Crystal  Functional  Remark  ΔE_v (first layer relative to the second layer) [eV]
β-Al0.75Ga1.25O3/β-Al0.75In0.25GaO3 on β-AlGaO3(001)  an ML model of a dielectric-dependent hybrid+SOC  this method failed a lab check  -0.09
SrHfO3/NaSbO3 heterostructure, (001) orientation, at the in-plane lattice constant of LaAlO3  an ML model of a dielectric-dependent hybrid+SOC  this method failed a lab check  0.75
Ba0.5Ca0.5ZrO3/La0.5Y0.5LuO3 heterostructure, (001) orientation, at the in-plane lattice constant of Ba0.5Sr0.5Sn0.25Ti0.75O3  an ML model of a dielectric-dependent hybrid+SOC  this method failed a lab check  -1.04
YGa0.25Lu0.75O3/KTaO3 heterostructure, (001) orientation, at the in-plane lattice constant of SrTiO3  an ML model of a dielectric-dependent hybrid+SOC  this method failed a lab check  0.56
β-Al0.5Ga1.5O3/β-Al0.25In0.25Ga1.5O3 heterostructure, (010) orientation, at the in-plane lattice constant of β-Al0.5In0.5GaO3  an ML model of a dielectric-dependent hybrid+SOC  this method failed a lab check  0.08
CaTiO3/KNbO3 heterostructure, (001) orientation, at the in-plane lattice constant of SrTiO3  an ML model of a dielectric-dependent hybrid+SOC  this method failed a lab check  0.05
NaNbO3/NaTa0.5Sb0.5O3 heterostructure, (001) orientation, at the in-plane lattice constant of SrTiO3  an ML model of a dielectric-dependent hybrid+SOC  this method failed a lab check  0.53
Sr0.5Pb0.5HfO3/SrHf0.25Ti0.75O3 heterostructure, (001) orientation, at the in-plane lattice constant of LaInO3  an ML model of a dielectric-dependent hybrid+SOC  this method failed a lab check  0.49
KNbO3/NaTa0.25Sb0.75O3 heterostructure, (001) orientation, at the in-plane lattice constant of AgNbO3  an ML model of a dielectric-dependent hybrid+SOC  this method failed a lab check  0.59
BaSn0.75Ti0.25O3/AgNbO3 heterostructure, (001) orientation, at the in-plane lattice constant of Sr0.5Pb0.5Zr0.75Ti0.25O3  an ML model of a dielectric-dependent hybrid+SOC  this method failed a lab check  -1.02
Sr0.5Pb0.5Sn0.75Ti0.25O3/LaAl0.25Sc0.75O3 heterostructure, (001) orientation, at the in-plane lattice constant of SrTiO3  an ML model of a dielectric-dependent hybrid+SOC  this method failed a lab check  0.70
Sr0.5Pb0.5ZrO3/BiLuO3 on SrTiO3(001)  an ML model of a dielectric-dependent hybrid+SOC  this method failed a lab check  -0.12
Sr0.5Pb0.5Zr0.25Ti0.75O3/KNbO3 heterostructure, (001) orientation, at the in-plane lattice constant of LaInO3  an ML model of a dielectric-dependent hybrid+SOC  this method failed a lab check  0.50
SrTiO3/CaSnO3 heterostructure, (001) orientation, at the in-plane lattice constant of KTa0.5Sb0.5O3  an ML model of a dielectric-dependent hybrid+SOC  this method failed a lab check  1.12
LaAl0.25Y0.75O3/La0.5Y0.5ScO3 heterostructure, (001) orientation, at the in-plane lattice constant of KTaO3  an ML model of a dielectric-dependent hybrid+SOC  this method failed a lab check  -0.01
NaSbO3/CaHfO3 heterostructure, (001) orientation, at the in-plane lattice constant of SrTiO3  an ML model of a dielectric-dependent hybrid+SOC  this method failed a lab check  -0.59
KTaO3/NaSbO3 heterostructure, (001) orientation, at the in-plane lattice constant of SrTiO3  an ML model of a dielectric-dependent hybrid+SOC  this method failed a lab check  0.53
PbHfO3/Ba0.5Pb0.5SnO3 heterostructure, (001) orientation, at the in-plane lattice constant of BaSnO3  an ML model of a dielectric-dependent hybrid+SOC  this method failed a lab check  0.84
β-Al1.5In0.5O3/β-Ga2O3 heterostructure, (001) orientation, at the in-plane lattice constant of β-AlIn0.25Ga0.75O3  an ML model of a dielectric-dependent hybrid+SOC  this method failed a lab check  -0.24
Ba0.5Sr0.5Hf0.5Sn0.5O3/KTaO3 heterostructure, (001) orientation, at the in-plane lattice constant of SrTiO3  an ML model of a dielectric-dependent hybrid+SOC  this method failed a lab check  -0.17
β-Al1.25Ga0.75O3/β-Al0.75Ga1.25O3 heterostructure, (001) orientation, at the in-plane lattice constant of β-In0.25Ga1.75O3  an ML model of a dielectric-dependent hybrid+SOC  this method failed a lab check  -0.13
LaAl0.5Lu0.5O3/Ba0.5Sr0.5ZrO3 heterostructure, (001) orientation, at the in-plane lattice constant of PbHfO3  an ML model of a dielectric-dependent hybrid+SOC  this method failed a lab check  0.67
Y0.5Bi0.5InO3/Ba0.5Ca0.5Zr0.25Hf0.75O3 heterostructure, (001) orientation, at the in-plane lattice constant of SrTiO3  an ML model of a dielectric-dependent hybrid+SOC  this method failed a lab check  1.41
KTaO3/PbSnO3 on PbHfO3(001)  an ML model of a dielectric-dependent hybrid+SOC  this method failed a lab check  -0.35
Sr0.5Ca0.5HfO3/AgNbO3 on La0.5Bi0.5Ga0.75Sc0.25O3(001)  an ML model of a dielectric-dependent hybrid+SOC  this method failed a lab check  -1.28
La0.5Bi0.5Al0.75Sc0.25O3/LaAlO3 heterostructure, (001) orientation, at the in-plane lattice constant of Ba0.5Ca0.5HfO3  an ML model of a dielectric-dependent hybrid+SOC  this method failed a lab check  0.14
β-Al0.75In0.5Ga0.75O3/β-Al0.75Ga1.25O3 heterostructure, (−201) orientation, at the in-plane lattice constant of β-Al0.5Ga1.5O3  an ML model of a dielectric-dependent hybrid+SOC  this method failed a lab check  0.47
Sr0.5Ca0.5SnO3/CaZrO3 heterostructure, (001) orientation, at the in-plane lattice constant of LaInO3  an ML model of a dielectric-dependent hybrid+SOC  this method failed a lab check  -0.21
LaGa0.25Y0.75O3/Ba0.5Ca0.5Hf0.75Ge0.25O3 heterostructure, (001) orientation, at the in-plane lattice constant of BaHf0.25Ti0.75O3  an ML model of a dielectric-dependent hybrid+SOC  this method failed a lab check  0.46
Ba0.5Pb0.5TiO3/BaTiO3 on SrTiO3(001)  an ML model of a dielectric-dependent hybrid+SOC  this method failed a lab check  0.73
K0.5Na0.5SbO3/YInO3 heterostructure, (001) orientation, at the in-plane lattice constant of LaAl0.75Y0.25O3  an ML model of a dielectric-dependent hybrid+SOC  this method failed a lab check  -0.97
PbHfO3/YLuO3 on Ba0.5Pb0.5SnO3(001)  an ML model of a dielectric-dependent hybrid+SOC  this method failed a lab check  0.28